- Mg4Ga3SiP9N22 [C2/c]: ML-r2SCAN meta-GGA (remark: without LO-TO splitting) maximum zone-center phonon frequency (no LO-TO splitting) 1193 1/cm
- Si2BP [No. 122]: ML-r2SCAN meta-GGA (remark: without LO-TO splitting) maximum zone-center phonon frequency (no LO-TO splitting) 737 1/cm
- YNi2As2 [No. 129]: ML-r2SCAN meta-GGA (remark: without LO-TO splitting) maximum zone-center phonon frequency (no LO-TO splitting) 274 1/cm
- KSr2Si2Cl3O5 [No. 119]: ML-r2SCAN meta-GGA (remark: without LO-TO splitting) maximum zone-center phonon frequency (no LO-TO splitting) 1035 1/cm
- CaPbZr2O6 [No. 31]: ML-r2SCANh (remark: without LO-TO splitting) maximum zone-center phonon frequency (no LO-TO splitting) 772 1/cm
- GeSbSe [No. 12]: ML-r2SCAN+rVV10 (remark: without LO-TO splitting) maximum zone-center phonon frequency (no LO-TO splitting) 279 1/cm
- Ta2(SO4)3 [C2/c]: ML-r2SCAN+U (remark: without LO-TO splitting) maximum zone-center phonon frequency (no LO-TO splitting) 1270 1/cm
- NbON [No. 14]: ML-r2SCAN meta-GGA (remark: without LO-TO splitting) maximum zone-center phonon frequency (no LO-TO splitting) 818 1/cm